Estimates, from a fitted model

For each compound: ML-estimated band gap [eV]; ML-estimated rigidity modulus [gigapascals]; ML-estimated temperature of fusion [K]
RbAgZrSe₃ is 1.2 17 1232
AlP2RhSe4S4 is 1.7 15 917
CuISCl₁.₉₅Br₀.₀₅ is 1.9 9 479
Dy₂Hg₃AsCl₃O₆ is 3.3 24 1112
Cu₀.₈₂Ag₁.₁₈ZnGeSe₄ is 1.4 22 1089
BaZnSn₀.₈₅Ge₀.₁₅Se₄ is 2.2 16 1246
MgO₁₀Sb₂Zr₂ is 4.4 90 1947
K0.25Rb0.75AsSe2 is 1.8 9 728
Rh3As1.92Te0.08S8 is 1.2 35 1129
In₀.₉₄Al₀.₀₆As is 0.55 29 1161
NaZn₂GaO₄ is 3.6 37 1717
MgSr₅S₆ is 4.0 35 2146
SnCl1.4Br0.6 is 3.6 10 500
Sr₂EuCl₇ is 3.5 15 1028
NaSbBr₄ is 2.9 5.9 529
Rb₂Nd₂Ti₃O₁₀ is 3.4 62 1771
NbPrO₄ is 4.5 51 1984
CdInAgSe₃ is 1.5 14 1170
Li₂AsSe₃ is 1.6 12 749
Sr2Dy2Mo4O15 is 3.5 34 1608
KNb₃(BiO₃)₄ is 3.0 45 1430
Bi₁.₁₂Sb₀.₈₈S₁.₅₄Se₁.₄₆ is 1.0 17 911
AgBi₀.₉₆Pr₀.₀₄SeO is 1.0 28 1179
Cd₀.₀₃In₀.₉₉Se₀.₀₁As₀.₉₇ is 0.50 27 1140
GaAgGeSe₃.₂S₀.₈ is 2.2 19 995
Ba₄NbIr₃Cl₁₂ is 1.7 14 1013
YAuOTe0.8Mo0.2 is 1.0 31 1564
Mn₃Pb₄O₁₀ is 1.6 44 1357
Rb₄Cu₃Bi₉S₁₇ is 0.66 20 1023
KHfNaO3 is 5.1 36 1564
KZn₂B₃O₇ is 4.2 27 1214
BaSr₁.₈₅Ca₀.₁₅As₂ is 1.4 20 1594